Rough figures, taken from calculations and perturbed at random

formula & symmetry & case & functional & result \\
\hline
wurtzite GaN & P63mc & complex of a Li atom occupying a Ga site and substitutional O on the N sublattice & approximate HSE06 & (+1/0) level measured from the valence band maximum 0.29 eV \\
beta-Ga2O3 & - & N_O-Ti_Ga pair & approximate HSE06 & energy lowering upon pairing, N_O(-1) + Ti_Ga(+1) → N_O–Ti_Ga(0) 0.33 eV \\
theta-Al2O3 & C2/m & F on O's site next to Mg on Al's site & approximate HSE06 & equilibrium binding energy at mid-gap 1.17 eV \\
polar orthorhombic HfO2 & - & nearest-neighbor pair of a Ta_Hf substitution and N in place of one O atom & approximate HSE06 & +2/+1 ionization level above the VBM 1.3 eV \\